Approximate values: calculated results with some random noise added.

When the S–W complex (SO–WHf) in monoclinic HfO2 (P2_1/c) (remark: a level of S_O–W_Hf may be missing) is treated with approximate DFT-r2SCAN, the binding energy (positive if they attract) (S_O(0) + W_Hf(-1) → S_O–W_Hf(-1)) is 0.62 eV.
The approximate PBE0 value of the binding energy (positive if they attract) (Ca_Al(-1) + H_i(-1) → Ca_Al–H_i(-2)) for Ca on Al's site next to interstitial H in wurtzite AlN (P63mc) is about -0.51 eV.
Applied to the As–Ga complex (AsSi–GaSi) in 4H-SiC, approximate DFT-HSE06 gives the binding energy (positive if they attract) (As_Si(+1) + Ga_Si(-1) → As_Si–Ga_Si(0)) as 0.78 eV.
In approximate PBE0, the binding energy (positive if they attract) (Y_Zr(-1) + v_O(+1) → Y_Zr–v_O(0)) associated with Y on Zr's site next to a vacancy of O in HfZrO4 (Pc, an ordered alloy) is about 0.09 eV.
Estimated binding energy (positive if they attract) (Fermi level at the valence band's top) for the O–Te complex (OP–TeP) in zincblende GaP (F-43m) (approximate DFT-HSE06): about -0.09 eV.
Approximate DFT-HSE06 puts the binding energy (positive if they attract) (Fermi level at mid-gap) for a vacancy of Al next to interstitial H in α-Al2O3 (R-3c) (remark: v_Al can rearrange into a lower defect) at about 2.9 eV.
For the binding energy (positive if they attract) (C_N(-1) + Li_Ga(-1) → C_N–Li_Ga(-2)) of the C–Li complex (CN–LiGa) in wurtzite GaN (remark: C_N–Li_Ga can rearrange into a lower defect), approximate DFT-HSE06 yields 0.36 eV.
In the approximate DFT-r2SCAN description of the Sn–vacancy pair (SnC–VC) in cubic diamond (C), the binding energy (positive if they attract) (Sn_C(0) + v_C(+1) → Sn_C–v_C(+1)) is 9.95 eV.
Property: binding energy (positive if they attract) (Fermi level at the conduction band's bottom); system: the W–vacancy complex (WIn–VIn) in monoclinic InGaZnO4 (P2/m, an ordered alloy); approximate DFT-HSE06 value: about 2.2 eV.
Our approximate DFT-HSE06 estimate of the binding energy (positive if they attract) (C_i(0) + H_i(-1) → C_i–H_i(-1)) for the C–H complex (C_{i}–H_{i}) in diamond (C) is about 3.62 eV.
The table lists the approximate DFT-r2SCAN binding energy (positive if they attract) (Si_Hf(0) + Zr_Hf(0) → Si_Hf–Zr_Hf(0)) for the Si–Zr complex (SiHf–ZrHf) in monoclinic HfO2 (P2_1/c) as 0.19 eV.
The approximate DFT-HSE06 number for the binding energy (positive if they attract) (Al_Si(-1) + Hf_Si(-2) → Al_Si–Hf_Si(-3)) of the Al–Hf complex (AlSi–HfSi) in beta-Si3N4 (remark: some electrons of Al_Si–Hf_Si(-3) may be the host's own; some electrons of Hf_Si(-2) may be the host's own) is -1.0 eV.
Note on Si on Ge's site next to interstitial H in alpha-quartz GeO2 (P3121): binding energy (positive if they attract) (Si_Ge(0) + H_i(+1) → Si_Ge–H_i(+1)) with approximate DFT-HSE06 is about -0.36 eV.
Approximate DFT-HSE06 | the Sc–H complex (Sc_{Mg}–H_{i}) in rocksalt MgO | binding energy (positive if they attract) (Sc_Mg(+1) + H_i(-1) → Sc_Mg–H_i(0)) | about 1.5 eV
For the Sr–vacancy complex (SrLa–VO) in hexagonal La2O3 (P-3m1) (remark: the host may rearrange around Sr_La(+1)), the approximate DFT-HSE06 binding energy (positive if they attract) (Fermi level at the host's own trapped hole's level) is about -0.23 eV.
Approximate DFT-HSE06 | the Mg–Ti complex (MgSi–TiSi) in 4H-SiC | binding energy (positive if they attract) (Mg_Si(+1) + Ti_Si(0) → Mg_Si–Ti_Si(+1)) | about 0.25 eV
As for the Mg–vacancy complex (MgGa–VGa) in beta-Ga2O3 (remark: Mg_Ga–v_Ga(+2) can rearrange into a lower defect; the host may rearrange around Mg_Ga–v_Ga(+2); Mg_Ga–v_Ga can rearrange into a lower defect; v_Ga(+2) can rearrange into a lower defect; the host may rearrange around v_Ga(+2); v_Ga can rearrange into a lower defect), the binding energy (positive if they attract) (Fermi level at the host's own trapped hole's level) with approximate DFT-HSE06 comes out at 0.49 eV.
Entry for the C–C complex (CAs–CAs) in zincblende GaAs: approximate DFT-r2SCAN binding energy (positive if they attract) (C_As(-1) + C_As(-1) → C_As–C_As(-2)) = -0.25 eV.
